Estimated by a model fitted to DFT

When interstitial C (C_i) diffusion in β-Si3N4 (space group P6_3/m, No. 176) (2- charge state) is calculated with ML-estimated HSE06, the migration barrier is 1.08 eV.

When the Pt_Si–O_i complex in zinc-blende Si0.5Ge0.5 (compositionally ordered alloy) is calculated with ML-HSE06 (remark: shallow levels aren't counted), the charge-state transition level (−/2−) referenced to the VBM is 1.08 eV.

We ran ML-predicted r2SCAN on Cr migration by the interstitial mechanism in YF3 (space group Pnma) (orthorhombic, charge +2) and found that its migration barrier is 1.55 eV.

When the Cl_i–Ni_i complex in c-Si is calculated with surrogate HSE06, the pairing energy ((Cl_i–Ni_i)^0 formed from Cl_i^0 + Ni_i^0, positive = bound) is 0.32 eV.

When interstitial Ge (Ge_i) diffusion in corundum Al2O3 (space group R-3c, No. 167) (2+ charge state) is calculated with surrogate r2SCAN, the migration barrier is 2.43 eV.

We ran ML-HSE06 on the Cl_O–Cu_i complex in wurtzite ZnO (space group P6_3mc, No. 186) and found that its pairing energy (Fermi level at the conduction band minimum, positive = bound) is -0.44 eV.

We ran ML-estimated HSE06 on the Te_C–Te_Si complex in 4H-SiC (space group P6_3mc, No. 186) and found that its pairing energy ((Te_C–Te_Si)^0 formed from Te_C^0 + Te_Si^0, positive = bound) is 0.76 eV.

We ran ML-estimated HSE06 on the Cu_Al–I_O complex in rhombohedral LaAlO3 (space group R-3c, No. 167) and found that its pairing energy ((Cu_Al–I_O)^3+ formed from Cu_Al^0 + I_O^3+, positive = bound) is 1.3 eV.

We ran ML-predicted HSE06 on a vacancy of Be next to interstitial Cu in wurtzite BeO (space group P63mc) (remark: shallow levels aren't counted) and found that its charge-state transition level (−/3−) referenced to the VBM is 9.15 eV.

We ran ML-r2SCAN on diffusion of Ni-site F via Ni vacancies in orthorhombic NiSi (space group Pnma, No. 62) and found that its migration barrier is 1.97 eV.

When the S_N–Vac_Ga complex in hexagonal GaN is calculated with ML-estimated HSE06 (remark: shallow levels aren't counted), the charge-state transition level (0/−) referenced to the VBM is 1.5 eV.

When the Si_La–Si_La complex in hexagonal La2O3 is calculated with estimated HSE06, the pairing energy ((Si_La–Si_La)^2- formed from Si_La^- + Si_La^-, positive = bound) is 0.65 eV.